{"compound": "Mn6 P4 Ru1 Ti1", "space_group": "#157", "method": "ML-r2SCAN", "L* (CIELAB colour)": 77.8}
{"compound": "In2 Mn1 Sc1", "space_group": "#63", "method": "ML-r2SCAN", "L* (CIELAB colour)": 77.6}
{"compound": "BaAuIn2Zn", "space_group": "I4mm", "method": "ML-r2SCAN", "L* (CIELAB colour)": 81.2}
{"compound": "Se4 Sn3", "space_group": "#176", "method": "ML-r2SCAN", "L* (CIELAB colour)": 65.4}
{"compound": "LaY4Nb", "space_group": "P4/mmm", "method": "ML-r2SCAN", "L* (CIELAB colour)": 79.1}
{"compound": "Ge4 La2 Pt1 Rh1", "space_group": "#38", "method": "ML-r2SCAN", "L* (CIELAB colour)": 73.3}
{"compound": "Au2 Ga1 Pd3", "space_group": "#65", "method": "ML-r2SCAN", "L* (CIELAB colour)": 81.0}
{"compound": "Cu4 Fe11 Ge1 Mg5 Si1", "space_group": "#82", "method": "ML-r2SCAN", "L* (CIELAB colour)": 79.5}
{"compound": "Co1 Cr1 Pt6", "space_group": "#123", "method": "ML-r2SCAN", "L* (CIELAB colour)": 85.6}
{"compound": "B1 Eu1 Pt4", "space_group": "#191", "method": "ML-r2SCAN", "L* (CIELAB colour)": 79.8}
{"compound": "Ca2 Ga7 Zn1", "space_group": "#115", "method": "ML-r2SCAN", "L* (CIELAB colour)": 81.7}
{"compound": "Ba6 Ca1 Ga9 Ge12 Sr2", "space_group": "#115", "method": "ML-r2SCAN", "L* (CIELAB colour)": 76.2}
{"compound": "As1 Ca1 F1 Rh1", "space_group": "#129", "method": "ML-r2SCAN", "L* (CIELAB colour)": 65.5}
{"compound": "Ag50 Ba1 La14 Li14", "space_group": "#12", "method": "ML-r2SCAN", "L* (CIELAB colour)": 82.8}
{"compound": "Ba3 Ga4 Ge2", "space_group": "#12", "method": "ML-r2SCAN", "L* (CIELAB colour)": 70.6}
{"compound": "HfMoAl", "space_group": "Cmcm", "method": "ML-r2SCAN", "L* (CIELAB colour)": 79.1}